{"compound": "BiSnSbO6", "space_group": "No. 163", "system": "Sb-site W, at the allowed chemical potentials that minimize its formation energy", "method": "ML-r²SCAN with HSE06 band edges", "remark": "further charges may be stable", "formation energy (E_F = E_g/2) [eV]": 0.86}
{"compound": "ZnSnSe3", "space_group": "No. 20", "system": "Zn-site K", "method": "an ML model of the study of a defect (r²SCAN, against HSE06's band edges)", "remark": "further charges may be stable", "ΔH_f of the defect at E_F = E_VBM + E_g/2 in its most favorable growth limit [eV]": 2.03}
{"compound": "Ba4In2Te2Se5", "space_group": "No. 127", "system": "In-site Tm", "method": "an ML model of the study of a defect (r²SCAN+rVV10, against HSE06's band edges, with one trapped carrier's self-interaction removed)", "remark": "further charges may be stable", "ΔH_f of the defect at E_F = E_VBM + E_g/2 in its most favorable growth limit [eV]": 0.95}
{"compound": "CdSnP2", "space_group": "I-42d", "system": "Sc on Cd's site, in the growth that favours it most", "method": "ML-r²SCAN+rVV10 with HSE06 band edges", "remark": "further charges may be stable", "formation energy (E_F = E_g/2) [eV]": 1.17}
{"compound": "BaLa2Al2TiO9", "space_group": "No. 158", "system": "Cs interstitial", "method": "an ML model of the study of a defect (r²SCAN, against HSE06's band edges)", "remark": "further charges may be stable", "ΔH_f of the defect at E_F = E_VBM + E_g/2 in its most favorable growth limit [eV]": 8.09}
{"compound": "MgGa2GeN4", "space_group": "I-42m", "system": "Al on Mg's site, in the growth that favours it most", "method": "ML-r²SCAN with HSE06 band edges", "remark": "further charges may be stable", "formation energy (E_F = E_g/2) [eV]": -0.23}
{"compound": "InAl2N3", "space_group": "No. 9", "system": "Si interstitial, at the allowed chemical potentials that minimize its formation energy", "method": "ML-r²SCAN with HSE06 band edges", "remark": "further charges may be stable", "formation energy (E_F = E_g/2) [eV]": 5.06}
{"compound": "YNbO4", "space_group": "No. 15", "system": "Y-site Ni, at the allowed chemical potentials that minimize its formation energy", "method": "ML-r²SCAN with HSE06 band edges", "remark": "further charges may be stable", "formation energy (E_F = E_g/2) [eV]": 1.09}
{"compound": "Sr3Ga2P4", "space_group": "No. 15", "system": "Sr on the Ga site, at the allowed chemical potentials that minimize its formation energy", "method": "ML-r²SCAN+rVV10 with HSE06 band edges", "remark": "further charges may be stable", "formation energy (E_F = E_g/2) [eV]": 1.88}
{"compound": "ordered SnSe0.5S0.5", "space_group": "No. 26", "system": "H interstitial, at the allowed chemical potentials that minimize its formation energy", "method": "ML-r²SCAN+rVV10 with HSE06 band edges", "remark": "further charges may be stable", "formation energy (E_F = E_g/2) [eV]": 1.42}
{"compound": "MgCd7Te8", "space_group": "F-43m", "system": "Mg on Cd's site, in the growth that favours it most", "method": "ML-r²SCAN+rVV10 with HSE06 band edges", "remark": "further charges may be stable", "formation energy (E_F = E_g/2) [eV]": -0.01}
{"compound": "GdC6N9", "space_group": "No. 63", "system": "Gd-site Mg", "method": "an ML model of the study of a defect (r²SCAN, against HSE06's band edges)", "remark": "further charges may be stable", "ΔH_f of the defect at E_F = E_VBM + E_g/2 in its most favorable growth limit [eV]": 1.39}
{"compound": "Hg3S2Cl2", "space_group": "I213", "system": "S on Hg's site, in the growth that favours it most", "method": "ML-r²SCAN+rVV10 with HSE06 band edges", "remark": "further charges may be stable", "formation energy (E_F = E_g/2) [eV]": 1.65}
{"compound": "In2NiF5", "space_group": "No. 2", "system": "Cu interstitial, at the allowed chemical potentials that minimize its formation energy", "method": "ML-r²SCAN+rVV10 with HSE06 band edges", "remark": "further charges may be stable", "formation energy (E_F = E_g/2) [eV]": 1.15}
{"compound": "CuZn2AlTe4", "space_group": "No. 121", "system": "Al-site vanadium", "method": "an ML model of the study of a defect (r²SCAN, against HSE06's band edges)", "remark": "further charges may be stable", "ΔH_f of the defect at E_F = E_VBM + E_g/2 in its most favorable growth limit [eV]": 0.80}
{"compound": "RbSiS3", "space_group": "P-1", "system": "S vacancy", "method": "an ML model of the study of a defect (r²SCAN+rVV10, against HSE06's band edges, with one trapped carrier's self-interaction removed)", "remark": "further charges may be stable", "ΔH_f of the defect at E_F = E_VBM + E_g/2 in its most favorable growth limit [eV]": 0.62}
{"compound": "MgCuAs", "space_group": "No. 62", "system": "Mg-site Ni, at the allowed chemical potentials that minimize its formation energy", "method": "ML-r²SCAN with HSE06 band edges", "remark": "further charges may be stable", "formation energy (E_F = E_g/2) [eV]": 1.09}
{"compound": "LaGd3S6", "space_group": "No. 11", "system": "S-site H, at the allowed chemical potentials that minimize its formation energy", "method": "ML-r²SCAN+rVV10 with HSE06 band edges", "remark": "further charges may be stable", "formation energy (E_F = E_g/2) [eV]": 0.46}
{"compound": "Sc2S3", "space_group": "No. 70", "system": "Sc-site Co, at the allowed chemical potentials that minimize its formation energy", "method": "ML-r²SCAN with HSE06 band edges", "remark": "further charges may be stable", "formation energy (E_F = E_g/2) [eV]": 1.14}
{"compound": "La3AsSe6", "space_group": "Cmc21", "system": "As on Se's site, in the growth that favours it most", "method": "ML-r²SCAN+rVV10 with HSE06 band edges", "remark": "further charges may be stable", "formation energy (E_F = E_g/2) [eV]": 1.19}
{"compound": "CdBeSe2", "space_group": "No. 33", "system": "Se-site As, at the allowed chemical potentials that minimize its formation energy", "method": "ML-r²SCAN with HSE06 band edges", "remark": "further charges may be stable", "formation energy (E_F = E_g/2) [eV]": 0.67}
{"compound": "Y3Cu3Sb4", "space_group": "No. 220", "system": "Y-site Nd, at the allowed chemical potentials that minimize its formation energy", "method": "ML-r²SCAN with HSE06 band edges", "remark": "further charges may be stable", "formation energy (E_F = E_g/2) [eV]": 0.09}
{"compound": "CsSi27Sb3", "space_group": "No. 15", "system": "Te interstitial", "method": "an ML model of the study of a defect (r²SCAN, against HSE06's band edges)", "remark": "further charges may be stable", "ΔH_f of the defect at E_F = E_VBM + E_g/2 in its most favorable growth limit [eV]": 2.50}
{"compound": "ordered Cd0.5Zn0.5S", "space_group": "No. 115", "system": "Cd-site Ag", "method": "an ML model of the study of a defect (r²SCAN, against HSE06's band edges, with one trapped carrier's self-interaction removed)", "remark": "further charges may be stable", "ΔH_f of the defect at E_F = E_VBM + E_g/2 in its most favorable growth limit [eV]": 0.38}
{"compound": "Hg3CdTe4", "space_group": "C2", "system": "interstitial H", "method": "an ML model of the study of a defect (r²SCAN, against HSE06's band edges)", "remark": "further charges may be stable", "ΔH_f of the defect at E_F = E_VBM + E_g/2 in its most favorable growth limit [eV]": 1.29}
{"compound": "Cd4Se3O", "space_group": "No. 31", "system": "O self-interstitial, at the allowed chemical potentials that minimize its formation energy", "method": "ML-r²SCAN+rVV10 with HSE06 band edges", "remark": "further charges may be stable", "formation energy (E_F = E_g/2) [eV]": 1.72}
{"compound": "BaWSeO5F2", "space_group": "No. 14", "system": "O vacancy defect, at the allowed chemical potentials that minimize its formation energy", "method": "ML-r²SCAN with HSE06 band edges", "remark": "further charges may be stable", "formation energy (E_F = E_g/2) [eV]": 1.29}
{"compound": "MgBeO2", "space_group": "No. 26", "system": "Be self-interstitial, at the allowed chemical potentials that minimize its formation energy", "method": "ML-r²SCAN with HSE06 band edges", "remark": "further charges may be stable", "formation energy (E_F = E_g/2) [eV]": 0.88}
{"compound": "LiTlIn2Ag2Hg6O12", "space_group": "I-42m", "system": "Sn on In's site, in the growth that favours it most", "method": "ML-r²SCAN+rVV10 with HSE06 band edges", "remark": "further charges may be stable", "formation energy (E_F = E_g/2) [eV]": -0.13}
{"compound": "Sr3P2", "space_group": "No. 122", "system": "P-site Se", "method": "an ML model of the study of a defect (r²SCAN+rVV10, against HSE06's band edges)", "remark": "further charges may be stable", "ΔH_f of the defect at E_F = E_VBM + E_g/2 in its most favorable growth limit [eV]": 0.08}
{"compound": "Cu6Zn3Sn3Se4S8", "space_group": "Cm", "system": "Mg on Cu's site", "method": "an ML model of the study of a defect (r²SCAN, against HSE06's band edges)", "remark": "further charges may be stable", "ΔH_f of the defect at E_F = E_VBM + E_g/2 in its most favorable growth limit [eV]": 0.51}
{"compound": "In2S3", "space_group": "Ia-3", "system": "interstitial In, in the growth that favours it most", "method": "ML-r²SCAN with HSE06 band edges", "remark": "further charges may be stable", "formation energy (E_F = E_g/2) [eV]": -1.08}